Machine-learning estimates, not calculations

Within surrogate HSE06, Mo on Hf's site next to Se on O's site in monoclinic HfO2 (P21/c) (remark: shallow levels aren't counted) is found to have a transition level ε(4+/6+) measured from the VBM of 0.77 eV.